| formula | symmetry | system | theory | remark | result |
|---|---|---|---|---|---|
| In-Ga-Mg-B-O glass (cation ratio In:Ga:Mg:B = 57:18:17:8) | - | - | ML-r2SCAN+rVV10 | a learned potential made the glass | mass per unit volume 5.8 g/cc |
| NbH2 deposited on 6H-SiC (000-1) | - | - | ML-r2SCAN meta-GGA | - | interface energy per unit area 1.2 J/m² |
| Ti2TaC2Bi | P63/mmc | - | ML-r2SCAN meta-GGA | - | bulk modulus B_0 163 GPa |
| ZrTaNb14 | P-31m | - | ML-r2SCAN meta-GGA | - | plasma frequency 6.2 eV |
| TiPt8 on AlGaSb2(110) | - | - | ML-r2SCAN meta-GGA | - | interface energy per unit area -0.7 J/m² |
| (011)-oriented CaAs2P surface | P-1 | - | ML-r2SCAN meta-GGA | - | work function Φ 4.4 eV |
| In2Ge2Se7S7 | P4/mmm | - | ML-r2SCAN+rVV10 | without LO-TO splitting | ω_max(Γ) 419 1/cm |
| KYSiMo2O10 | P1 | - | ML-r2SCAN meta-GGA | - | total (electronic + ionic) dielectric constant 9 |
| BaCaTc2O6 | Pmc21 | - | ML-HSE06 hybrid DFT | - | formation energy per atom -2.2 eV atom⁻¹ |
| Mg2SiO4 | Imma | gallium at the oxygen position | ML-r2SCAN with HSE06 band edges | further charges may be stable | (0/−) acceptor level above the valence band 4.9 eV |
| Zr-Y-Ti-O glass (cation ratio Zr:Y:Ti = 49:34:17) | - | - | ML-r2SCAN+rVV10 | a learned potential made the glass | mass per unit volume 5.2 g/cc |
| crystalline NbTa on a HfSiO4 substrate | - | - | ML-r2SCAN meta-GGA | a learned potential made the glass | unrelaxed W_sep 2.4 J/m² |
| ordered Mg0.25Hg0.75Te | Pmn21 | - | ML-r2SCAN+rVV10 | - | hole eff. mass 0.7 m₀ |
| Cd2GeS4 | I-42m | - | ML-HSE06 hybrid DFT | - | optical permittivity ε_opt 5.0 |
| La4Al4CuO13 | C2/m | - | ML-r2SCAN meta-GGA | - | rigidity modulus 83 GPa |
| Zn7Ga3 | C2/m | - | ML-r2SCAN meta-GGA | - | bulk modulus B_0 72 GPa |
| (111)-oriented Cu2BeGeSe2S2 surface | Fmm2 | from the bulk band edges | ML-r2SCAN meta-GGA | - | E_vac − E_VBM 5.3 eV |
| interface of La0.5Y0.5AlO3 with CaHfO3 grown on NdGaO3(001) | - | - | an ML model of a dielectric-dependent hybrid with spin–orbit coupling | this method failed a lab check | valence band offset ΔE_v (positive if lower in CaHfO3) 0.2 eV |
| Sc3Ni2Ge4 | P1 | - | ML-r2SCAN meta-GGA | - | bulk modulus B_0 113 GPa |
| BaSr4In16Au | C2/m | - | ML-r2SCAN meta-GGA | - | rigidity modulus 17 GPa |
| K2TlScF6 | Fm-3m | - | ML-r2SCAN+rVV10 | - | electron effective mass 1.2 m₀ |
| wurtzite-structured AlN (11−20)/Ag (111) interface | - | - | ML-r2SCAN+rVV10 with HSE06 band edges | - | n-type Schottky barrier height 3.0 eV |
| ordered MgTe0.75S0.25 | R3m | - | ML-r2SCAN meta-GGA | - | mean κ_lat at 300 K with no phonon–isotope scattering (r2SCAN phonon BTE) 8 W m⁻¹ K⁻¹ |
| (0001)-oriented AcMn2 surface | P6/mmm | - | ML-r2SCAN+rVV10 | - | work function Φ 2.6 eV |
| Sr7Pa4HfF44 | P1 | - | ML-HSE06 hybrid DFT | - | optical permittivity ε_opt 2.3 |
| ScIrPtAu | Pmmm | - | ML-r2SCAN meta-GGA | - | predicted VBM–CBM gap 0.0 eV |
| PtGe3S8 | R-3m | - | ML-r2SCAN+rVV10 | - | formation energy per atom -0.4 eV atom⁻¹ |
| Y4Ga6O15 | Ima2 | - | ML-r2SCAN meta-GGA | - | mean κ_lat at 300 K with no phonon–isotope scattering (r2SCAN phonon BTE) 1.7 W m⁻¹ K⁻¹ |
| amorphous SiO2/HfO2 with an oxide layer of 50% Lu and 50% Pa | - | - | ML-r2SCAN meta-GGA | a learned potential made the glass; this method failed a lab check; the HfO2 is largely crystalline | threshold voltage shift -0.09 V |
| Ni3Al2TiO8 | R-3m | neutral vacant oxygen site, μ_O at the O-rich limit | ML-r2SCAN meta-GGA | - | E_form 5.5 eV |
| (001)-oriented YFeO3 surface | Pnma | from the bulk band edges | ML-HSE06 hybrid DFT | - | E_vac − E_VBM 6.2 eV |
| germanium-tellurium-selenium glass (12 at.% Ge, 78 at.% Te and 10 at.% Se) | - | - | ML-r2SCAN+D3 | a learned potential made the glass | predicted band gap excluding tail states 1.0 eV |